Machine-learning estimates for real and hypothetical materials:

Crystal, Symmetry, Method, Remark, Result
tetragonal Ti2Pd2Cu2BNi, P-4m2, ML-r2SCAN, "probably metallic, and in good metals electrons carry most of the heat", minimum lattice thermal conductivity κ_min 1.09 W/m·K
hexagonal TaAg3Zn2, P6/mmm, ML-r2SCAN, -, energy width ΔE of the hyperbolic window 0.000 eV
triclinic Ta3Nb3Au, P-1, ML-r2SCAN, -, interband part of Im ε(ω) at a photon energy of 1.25 eV 45.6
AlSb0.0625As0.9375–GaSb0.625As0.375 heterointerface grown on AlAs0.1875P0.8125(001), -, ML-HSE06 + spin-orbit coupling, -, predicted bandgap of GaAs0.375Sb0.625 0.574 eV
orthorhombic KY6Mg3P3H2O24, C222, ML-r2SCAN, -, predicted dE_g/d ln V -5.30 eV
BiGaO3, R-3, ML-r²SCAN shifted to the HSE06 gap, -, static refractive index n(0) 2.10
rhombohedral Cs2Cu3SnF12, R-3m, ML-r²SCAN and HSE06, -, optical reflectivity at photon energies below Eg 0.0390
orthorhombic Ti2WO6, Aea2, ML-r²SCAN+U, -, predicted direct band gap 0.86 eV